Surrogate-model predictions

crystal & symmetry & system & theory & result \\
\hline
wurtzite AlN & P63mc & Zn on Al's site next to interstitial Mn & ML-estimated DFT-HSE06 & binding energy E_b (energy cost of separating the pair) for (Zn_Al-Mn_i)[0] from Zn_Al[-1] + Mn_i[+1] 1.07 eV \\
β-Si3N4 & P63/m & Ba on Si's site next to interstitial Li & estimated DFT-HSE06 & binding energy E_b (energy cost of separating the pair) for (Ba_Si-Li_i)[+1] from Ba_Si[0] + Li_i[+1] 0.97 eV \\
hexagonal lanthanum(III) oxide & P-3m1, No. 164 & Si-on-La substitution paired with a C interstitial (Si_La–C_i) & estimated DFT-HSE06 & binding energy E_b (energy cost of separating the pair) for (Si_La-C_i)[+3] from Si_La[+1] + C_i[+2] 1.75 eV \\
α-quartz SiO2 & P3221 & interstitial F next to interstitial Li & ML-predicted DFT-HSE06 & binding energy E_b (energy cost of separating the pair) for (F_i-Li_i)[+1] from F_i[0] + Li_i[+1] 0.21 eV \\